Surrogate-model predictions for real and hypothetical materials (not simulated directly).

Calculations on Pt3Mn2Cu (P4/mmm) with ML-r2SCAN meta-GGA yield a cohesive energy of 5.16 eV/atom.
With ML-r2SCAN+rVV10, we obtain for Ru3In4 (P-1) a cohesive energy of 4.40 eV/atom.
With ML-r2SCAN+rVV10, we obtain for MgRuAuZn2As3 (P1) a cohesive energy of 3.36 eV/atom.
With ML-r2SCAN meta-GGA, we obtain for La2GaGe (P6_3/mmc) a cohesive energy of 4.42 eV/atom.